A fitted model's guesses for materials that may not exist (not simulated directly)

monoclinic Ga2MoO6 (space group C2) by ML-r²SCAN → bulk modulus 27.0 GPa
tetragonal Ag2CrO4 (silver(I) chromate) (space group I-42m) by ML-r²SCAN → electronic permittivity 5.09
W15MoB16 (space group C2) by ML-r²SCAN → shear modulus 202 GPa
interface of AlxGa1−xP (x = 0.9375) with GaP on a (001) In0.0625Al0.9375P substrate by ML-HSE06 with spin–orbit coupling (remark: this method failed a lab check) → hole barrier from the first layer into the second -0.60 eV
β-Ga2O3(010) contacted by Cu by ML-r²SCAN → interface energy 2.09 J/m²
cubic Re3Ti5 (space group Im-3m), (3 2 1) slab by ML-r²SCAN → surface energy 2.61 J/m2
hexagonal O (oxygen) (space group P63/mmc), (0001) slab by ML-RPBE → adsorption energy of N by RPBE 2.11 eV
orthorhombic CuCNH2S2 (space group P212121) by ML-r²SCAN → mean electron effective mass 1.81 m_e
rhombohedral AgC2InO6 (space group R-3) by ML-r²SCAN → mean electron effective mass 0.66 m_e
ScAlCO(01-12) (R-3m) on top of LaSe(100) (Fm-3m) by ML-r²SCAN+rVV10 (remark: this method failed a lab check) → work of separation 1.13 J/m²
amorphous Hf86W14 oxide by ML-r²SCAN with HSE06's shift (remark: a learned potential made the glass; this method failed a lab check) → predicted Tauc gap 4.22 eV
monoclinic CuO6Si2Zn (space group C2/c) by ML-r²SCAN+U → predicted band gap 2.31 eV
melt-quenched amorphous Co64Mo25Si11 by ML-r²SCAN (remark: a learned potential made the glass) → formation energy 0.08 eV/atom
tetragonal BeP2Sn (space group I-42d), indium incorporated on the tin sublattice by ML-r²SCAN with HSE06 band edges (remark: further charges may be stable) → transition level above valence band (0/-1) 0.04 eV
triclinic B2O3 (boron trioxide) (space group P-1), (0 1 -1) slab, from the bulk band edges by ML-r²SCAN → ionization energy 8.41 eV
monoclinic C2Nb2Ti (space group C2/m) by ML-GGA-PBEsol → phonon-limited resistivity at 300 K 27.9 μΩ cm
monoclinic As3Cd2PSn2 (space group C2) by ML-r²SCANh → electronic permittivity 12.0
interface of AlP1−xSbx (x = 0.5) with InAs1−xPx (x = 0.9375) on a (001) GaSb substrate by ML-HSE06 with spin–orbit coupling (remark: this method failed a lab check) → hole barrier from the first layer into the second 0.24 eV
rhombohedral AlRhSr2 (space group R3m), neutral aluminum-site vacancy, Al-rich limit by ML-r²SCAN → formation energy 1.85 eV
orthorhombic Al6MgNi5 (space group Cmmm), (2 0 1) slab by ML-r²SCAN → adsorption energy of OH by r2SCAN -1.31 eV
hexagonal C18H12N4O4 (space group P-6m2) by ML-r²SCAN+rVV10 → predicted band gap 2.16 eV
orthorhombic BaF6Pb2 (space group Pnma), (2 1 0) slab by ML-r²SCAN → ionization energy 6.62 eV
a-Al0.9Zr0.1O1.33N0.15 in contact with GaN by ML-r²SCAN with hybrid band edges (remark: a learned potential made the glass; this method failed a lab check) → electron barrier 2.33 eV
Fm-3m NaCl(100) on Fm-3m ThO2(110) by ML-r²SCAN+rVV10 (remark: this method failed a lab check) → work of separation 0.66 J/m²